Surrogate-model predictions

Within ML-HSE, a pair made of a selenium-on-oxygen substitution and manganese in an interstitial position in monoclinic zirconium dioxide [P2_1/c, no. 14] is found to have a binding energy E_b (neutral defects, positive = bound) of 0.28 eV. Within ML-predicted HSE, a pair made of a lutetium-on-hafnium substitution and a magnesium-on-hafnium substitution in monoclinic hafnia [P2_1/c, no. 14] (remark: shallow levels aren't counted) is found to have a transition level ε(−1/−3) measured from the VBM of 1.68 eV.